Q: What does ML-DFT (r2SCAN) give for TaZrN3 in #15?
A: The static permittivity is 38.4.